All values below are estimates from a machine-learned model of what the named method would give, not calculations or measurements. Some random noise has been added.

ML-estimated HSE predicts the Eb (neutral pair from neutral constituents, positive means attraction) for Cu in an interstitial position neighboring a substitutional N dopant (Cuᵢ–N_Si) in diamond cubic Si (Fd-3m) to be about 1.23 eV.
With exchange and correlation described by ML-estimated r²SCAN, the segregation energy (energy change on moving the dopant from inside the semiconductor to its most stable interface site) for the Li_i defect at the junction of trimolybdenum phosphide and silicon (111) (remark: an idealized interface) is -0.92 eV.
The short answer is that the ML-estimated r²SCAN interfacial work of separation for Ta-terminated tungsten carbide-structured tantalum nitride (0001) coated with chromium (110), with hydrogen at 13.5 atoms per nm² at the boundary (remark: not checked against measurements) is 3.5 J/m².
The table lists the ML-estimated HSE Eb (neutral defects, positive means attraction) for the tin–hafnium complex (Sn_Ge–Hf_i) in α-Ge as 0.21 eV.
The table lists the ML-estimated HSE binding energy (positive if they attract) (between neutral defects) for a pair made of a silicon-for-nitrogen substitution and a chlorine interstitial defect (Si_N–Clᵢ) in wurtzite GaN (P6₃mc) as 2.7 eV.
Result for the zinc-on-Si substitution at the interface that silicon (110) forms with Nb3Ga2 (remark: an idealized interface), ML-estimated r²SCAN level, dopant segregation energy (best interface site relative to the semiconductor interior, negative if the interface is preferred): -2.1 eV.
Method: ML-estimated r²SCAN; property: dopant segregation energy (positive if the dopant prefers the semiconductor interior to every interface site); structure: a single copper interstitial at the silicon (111) face beneath a layer of V4As3 (remark: an idealized interface); value: -1.0 eV.
In ML-estimated r²SCAN, the relaxed work of separation (cost per unit area of detaching the film, with the impurity on the more favourable face) associated with an overlayer of silver (111) on Ta-terminated tantalum diboride (0001) with a sheet density of 3.5e14 nitrogen atoms per cm² at the buried interface (remark: not checked against measurements) is 1.66 J/m².
When substitutional Li neighboring substitutional Na in germanium is treated with ML-estimated HSE, the pair binding energy (positive = bound) for neutral defects is 1.91 eV.
Note that the ML-estimated HSE pair binding energy (positive means attraction) for neutral pair from neutral constituents for In(Si)-Mn(i) in Si is about 1.5 eV.
The table lists the ML-estimated HSE cluster binding energy (isolated neutral vacancy and dopants minus the neutral cluster) for a vacant site bordered by two Sn and one N in substitutional positions in diamond-cubic germanium (#227) as 2.9 eV.
The predicted complex binding energy (> 0 is attractive) for neutral pair from neutral constituents for Nb on B's site next to Ta on B's site in cubic BAs (F-43m), using ML-estimated HSE, is about 2.4 eV.
The short answer is that the ML-estimated r²SCAN relaxed separation energy per unit area for an overlayer of copper (111) on yttrium hexaboride (111) with fluorine at a coverage of 0.44 ML at the buried interface (remark: not checked against measurements) is 0.54 J/m².
Method: ML-estimated r²SCAN; property: relaxed separation work (lower of the values for leaving the impurity on the film or on the substrate); structure: a layer of molybdenum (110) on a substrate of niobium carbide (001) with fluorine at a dose of 2.0e14 cm^-2 sandwiched between them (remark: not checked against measurements); value: 1.9 J/m².
Based on ML-estimated HSE, the pair binding energy (energy released on pairing) for neutral pair from neutral constituents for substitutional vanadium on the In site paired with a vacant Zn site in indium gallium zinc oxide (InGaZnO4) (P2/m, atomically ordered alloy) is estimated at 3.8 eV.
